Estimates for ideal, clean interfaces

| crystal | method | remark | work of separation [J/m²] |
|---|---|---|---|
| P6/mmm HfB2(10-11) on Fm-3m Pd(100) | ML-estimated r²SCAN+rVV10 | - | 4.38 |
| TaTe2 (20-1) (C2/m) on top of NbRh3 (111) (Pm-3m) | ML-estimated r²SCAN+rVV10 | - | 1.82 |
| CoPt (001) (P4/mmm) on top of Ga2O3 (100) (C2/m) | ML-estimated r²SCAN+rVV10 | this method failed a lab check: work of separation | 1.06 |
| Au (110) (Fm-3m) on top of Ag2BaSnSe4 (001) (I222) | ML-estimated r²SCAN+rVV10 | this method failed a lab check: work of separation | 1.01 |
| Fe (110) (Im-3m) on top of CdAs2O6 (10-11) (P-31m) | ML-estimated r²SCAN+rVV10 | this method failed a lab check: work of separation | 2.68 |
| RuB2 (001) (Pmmn) on top of BaCO3 (100) (Pnma) | ML-estimated r²SCAN+rVV10 | this method failed a lab check: work of separation | 0.97 |
| P63mc CdS(10-10) on R-3m KHoS2(0001) | ML-estimated r²SCAN+rVV10 | - | 0.4 |
| NbIr3 (100) (Pm-3m) on top of TaS2 (0001) (P63/mmc) | ML-estimated r²SCAN+rVV10 | - | 2.89 |
| In (001) (I4/mmm) on top of CdS (110) (F-43m) | ML-estimated r²SCAN+rVV10 | this method failed a lab check: work of separation | 0.54 |
| ZrMo2 (110) (Fd-3m) on top of ZrB12 (110) (Fm-3m) | ML-estimated r²SCAN+rVV10 | - | 6.21 |
| YMg (100) (Pm-3m) on top of ZrGe (010) (Pnma) | ML-estimated r²SCAN+rVV10 | - | 2.32 |
| P63/mmc PdTe(0001) on P4/mmm MnAl(201) | ML-estimated r²SCAN+rVV10 | - | 2.64 |
| Pnma Pt2Ge3(100) on F-43m TbNiSb(110) | ML-estimated r²SCAN+rVV10 | this method failed a lab check: work of separation | 2.35 |
| film of Mo (110) on ZnTiO3 (10−14) | ML-estimated r²SCAN+rVV10 | this method failed a lab check: a work of adhesion's change between two substrates | 2.14 |
| Pt2Si3 (0001) (P63/mmc) on top of Ni5Ge3 (100) (C2) | ML-estimated r²SCAN+rVV10 | - | 3.35 |
| InAs (110) (F-43m) on top of ZnGeP2 (110) (I-42d) | ML-estimated r²SCAN+rVV10 | - | 0.94 |